Q: What does ML-r2SCAN+rVV10 with HSE06 band edges give for the Ag(110)/Bi2Se3 monolayer junction (remark: this method failed a lab check)?
A: The n-type Schottky barrier is -0.89 eV.

Q: What does ML-r2SCAN+rVV10 with HSE06 band edges give for the Sn(100)/WSSe monolayer (S side down) junction (remark: this method failed a lab check)?
A: The n-type Schottky barrier is 0.49 eV.

Task: estimate the ML-r2SCAN+rVV10 with HSE06 band edges result for monolayer PbI2 on HfSiS (remark: this method failed a lab check).
Answer: n-type Schottky barrier 0.48 eV

Q: What does ML-r2SCAN+rVV10 with HSE06 band edges give for the HfN(100)/WSi2N4 monolayer junction (remark: this method failed a lab check)?
A: The n-type Schottky barrier is -0.02 eV.

Task: estimate the ML-r2SCAN+rVV10 with HSE06 band edges result for the NbSe2/SnSe monolayer junction (remark: this method failed a lab check).
Answer: n-type Schottky barrier 1.55 eV

Task: estimate the ML-r2SCAN+rVV10 with HSE06 band edges result for the In(101)/SnO monolayer junction (remark: this method failed a lab check).
Answer: n-type Schottky barrier 1.57 eV

Q: What does ML-r2SCAN+rVV10 with HSE06 band edges give for the Pd(100)/SnSe monolayer junction (remark: this method failed a lab check)?
A: The n-type Schottky barrier is 0.62 eV.

Task: estimate the ML-r2SCAN+rVV10 with HSE06 band edges result for monolayer antimonene on Os(0001) (remark: this method failed a lab check).
Answer: n-type Schottky barrier 0.92 eV

Q: What does ML-r2SCAN+rVV10 with HSE06 band edges give for the NiTe2/phosphorene monolayer junction (remark: this method failed a lab check)?
A: The n-type Schottky barrier is 0.72 eV.

Task: estimate the ML-r2SCAN+rVV10 with HSE06 band edges result for the Mo(110)/PbI2 monolayer junction (remark: this method failed a lab check).
Answer: n-type Schottky barrier 1.05 eV

Q: What does ML-r2SCAN+rVV10 with HSE06 band edges give for the VS2/SnS monolayer junction (remark: this method failed a lab check)?
A: The n-type Schottky barrier is 1.83 eV.

Task: estimate the ML-r2SCAN+rVV10 with HSE06 band edges result for the Ag(111)/PdS2 monolayer junction (remark: this method failed a lab check).
Answer: n-type Schottky barrier 0.44 eV

Task: estimate the ML-r2SCAN+rVV10 with HSE06 band edges result for the Nb2CS2/ZrS3 monolayer junction (remark: this method failed a lab check).
Answer: n-type Schottky barrier 1.04 eV

Task: estimate the ML-r2SCAN+rVV10 with HSE06 band edges result for the Sb(0001)/Sb2Te3 monolayer junction (remark: this method failed a lab check).
Answer: n-type Schottky barrier -0.22 eV

Task: estimate the ML-r2SCAN+rVV10 with HSE06 band edges result for monolayer BiOBr on PdBi2 (remark: this method failed a lab check).
Answer: n-type Schottky barrier -0.44 eV

Q: What does ML-r2SCAN+rVV10 with HSE06 band edges give for the MoSi2(110)/TiS3 monolayer junction (remark: this method failed a lab check)?
A: The n-type Schottky barrier is 0.16 eV.

Q: What does ML-r2SCAN+rVV10 with HSE06 band edges give for the Ag(111)/Sb2Te3 monolayer junction (remark: this method failed a lab check)?
A: The n-type Schottky barrier is -0.32 eV.

Q: What does ML-r2SCAN+rVV10 with HSE06 band edges give for the Zr(0001)/WSSe monolayer (S side down) junction (remark: this method failed a lab check)?
A: The n-type Schottky barrier is 0.70 eV.

Q: What does ML-r2SCAN+rVV10 with HSE06 band edges give for monolayer SnS2 on Co(10-10) (remark: this method failed a lab check)?
A: The n-type Schottky barrier is 0.72 eV.

Q: What does ML-r2SCAN+rVV10 with HSE06 band edges give for the Co(0001)/MoSi2N4 monolayer junction (remark: this method failed a lab check)?
A: The n-type Schottky barrier is 0.40 eV.

Task: estimate the ML-r2SCAN+rVV10 with HSE06 band edges result for the Ag(100)/InSe monolayer junction (remark: this method failed a lab check).
Answer: n-type Schottky barrier 0.12 eV

Q: What does ML-r2SCAN+rVV10 with HSE06 band edges give for the CuZn(110)/PtSe2 monolayer junction (remark: this method failed a lab check)?
A: The n-type Schottky barrier is 0.89 eV.

Q: What does ML-r2SCAN+rVV10 with HSE06 band edges give for the CoSi2(111)/Bi2Te3 monolayer junction (remark: this method failed a lab check)?
A: The n-type Schottky barrier is -0.57 eV.

Task: estimate the ML-r2SCAN+rVV10 with HSE06 band edges result for the Os(0001)/InSe monolayer junction (remark: this method failed a lab check).
Answer: n-type Schottky barrier 0.74 eV

Q: What does ML-r2SCAN+rVV10 with HSE06 band edges give for the TiSe2/MoS2 monolayer junction (remark: this method failed a lab check)?
A: The n-type Schottky barrier is 1.24 eV.

Q: What does ML-r2SCAN+rVV10 with HSE06 band edges give for the Zn(0001)/WSSe monolayer (S side down) junction (remark: this method failed a lab check)?
A: The n-type Schottky barrier is 0.37 eV.

Q: What does ML-r2SCAN+rVV10 with HSE06 band edges give for the Cd(0001)/ZrS3 monolayer junction (remark: this method failed a lab check)?
A: The n-type Schottky barrier is 0.03 eV.

Q: What does ML-r2SCAN+rVV10 with HSE06 band edges give for the HfSiS/MoSSe monolayer (S side down) junction (remark: this method failed a lab check)?
A: The n-type Schottky barrier is 0.48 eV.

Q: What does ML-r2SCAN+rVV10 with HSE06 band edges give for the AuAl2(111)/PtS2 monolayer junction (remark: this method failed a lab check)?
A: The n-type Schottky barrier is 1.02 eV.

Task: estimate the ML-r2SCAN+rVV10 with HSE06 band edges result for the Sn(101)/PtTe2 monolayer junction (remark: this method failed a lab check).
Answer: n-type Schottky barrier 0.70 eV

Q: What does ML-r2SCAN+rVV10 with HSE06 band edges give for the VTe2/PdS2 monolayer junction (remark: this method failed a lab check)?
A: The n-type Schottky barrier is 0.89 eV.

Task: estimate the ML-r2SCAN+rVV10 with HSE06 band edges result for the ZrC(100)/HfSe2 monolayer junction (remark: this method failed a lab check).
Answer: n-type Schottky barrier 0.17 eV